MnScNbO$_5$ [No. 2], (001)-oriented surface
functional: ML-r²SCAN+U
ionization energy: 5.9 eV

1L-ZrSe$_2$/Ir(111) interface
functional: ML-r²SCAN+rVV10 with HSE06 band edges
remark: this method failed a lab check
electron barrier: 0.5 eV

ZrMnIn$_3$Se$_4$ [No. 160], (10$\bar{1}$4)-oriented surface
functional: ML-DFT-r2SCAN
work function: 4.2 eV

GaP0.6875Sb0.3125/AlAs0.75P0.25 on GaAs(001)
functional: ML-HSE06 with spin–orbit coupling
remark: this method failed a lab check
hole barrier from the first layer into the second: 0.9 eV

largely disordered PdMo on an Al$_2$O$_3$ substrate, with 2 interfacial O atoms per nm²
functional: ML-DFT-r2SCAN
remark: a learned potential made the glass
unrelaxed work of separation: 2.1 J/m²

PtO$_2$ [No. 166], O antisite on the Pt site
functional: ML-DFT-HSE06
remark: further charges may be stable
transition level above valence band (+1/0): 0.6 eV

Eu on β-Ga2O3(001)
functional: ML-r²SCAN with HSE06 band edges
remark: this method failed a lab check
electron barrier: -0.1 eV

Pd$_8$Au$_7$In$_3$ [No. 38], (001)-oriented surface
functional: ML-r²SCAN+rVV10
surface energy: 1.5 J/m2

Si–Sr–O–N glass (24.5 at.% Si, 16.3 at.% Sr, 46.7 at.% O and 12.4 at.% N)
functional: ML-DFT-r2SCAN
remark: a learned potential made the glass
predicted gap with tail states: 3.4 eV

Na$_2$NiO$_4$ [No. 12]
functional: ML-DFT-r2SCAN
bulk modulus: 68 GPa

InF$_3$(01$\bar{1}$2) contacted by Ru(10$\bar{1}$0)
functional: ML-r²SCAN+rVV10 with HSE06 band edges
remark: this method failed a lab check
electron barrier: 1.1 eV

NiAs$_2$/O-terminated diamond(110) contact
functional: ML-r²SCAN with HSE06 band edges
remark: this method failed a lab check
electron barrier: 3.6 eV

Ge$_{13}$Tc$_{12}$Se$_{24}$S$_{26}$ [No. 174]
functional: ML-HSE06+D3
predicted band gap: 1.5 eV

V$_2$Cr$_5$Pt$_3$O$_{20}$ [No. 109]
functional: ML-DFT-r2SCAN
predicted band gap: 0.0 eV

amorphous Al57Hf31Mg12 oxide
functional: ML-r²SCAN with HSE06's shift
remark: a learned potential made the glass; this method failed a lab check
predicted Tauc gap: 5.8 eV

SiS glass (atomic ratio Si:S = 11:89)
functional: ML-r²SCAN+rVV10
remark: a learned potential made the glass
Young's modulus: 11 GPa

Si$_{0.9375}$Sn$_{0.0625}$/Ge, (110) orientation, at the in-plane lattice constant of Ge
functional: ML-HSE06 with spin–orbit coupling
remark: this method failed a lab check
electron barrier from the first layer into the second: 0.4 eV

P [No. 64], substitutional N dopant
functional: ML-r²SCAN+rVV10 with HSE06 band edges
remark: further charges may be stable
transition level above valence band (0/-1): 0.4 eV

Sb$_7$Si$_2$Se$_7$ [No. 160]
functional: ML-DFT-r2SCAN
remark: without LO-TO splitting
top optical phonon: 389 cm-1

P-3m1 Li2CeP2(0001) on P63mc AlN(10-10)
functional: ML-r²SCAN+rVV10 with HSE06 band edges
valence offset (film less substrate): 1.4 eV

ErCuW$_2$O$_8$ [No. 13], vacancy-mediated O self-diffusion, ion charge: -2, path: the easiest
functional: ML-HSE06 on a learned potential's paths
migration barrier: 1.0 eV

CuInSe$_2$ [No. 122], In antisite on the Se site
functional: ML-r²SCAN with HSE06 band edges
remark: further charges may be stable
transition level above valence band (+1/0): 0.7 eV

Si–B–Mg–O–N glass (24 at.% Si, 10.5 at.% B, 3 at.% Mg, 53.7 at.% O and 8.7 at.% N)
functional: ML-DFT-r2SCAN
remark: a learned potential made the glass
static dielectric constant: 4.5

GaAs$_{0.375}$Sb$_{0.625}$/In$_{0.1875}$Al$_{0.8125}$As, (001) orientation, at the in-plane lattice constant of In$_{0.25}$Al$_{0.75}$As
functional: ML-HSE06 with spin–orbit coupling
remark: this method failed a lab check
electron barrier from the first layer into the second: 0.1 eV

Pa$_2$Co$_{12}$P$_7$ [No. 174]
functional: ML-DFT-r2SCAN
plasma frequency: 1.3 eV

Hf2Si on InP(001)
functional: ML-DFT-r2SCAN
interface energy: 0.2 J/m²

SmPdGa [Pnma]
functional: ML-DFT-r2SCAN
remark: 4f levels left out
predicted band gap: 0.0 eV

LiCrP$_2$Se$_6$ [No. 5]
functional: ML-r²SCAN+rVV10
predicted band gap: 1.4 eV

Sr3B2N4 [C2/c]
functional: ML-DFT-r2SCAN
hole mass: 2.0 m_e

Mg$_5$Zn$_3$O$_8$ [No. 139]
functional: ML-DFT-r2SCAN
bulk modulus: 175 GPa

CsMgInF$_6$ [No. 74], at 300 K
functional: ML-DFT-r2SCAN
isotopically pure lattice thermal conductivity: 1.2 W/(m K)

Ta$_4$GaC$_3$ [No. 194], neutral Ga-site vacancy, Ga-rich
functional: ML-DFT-r2SCAN
defect formation energy: 1.8 eV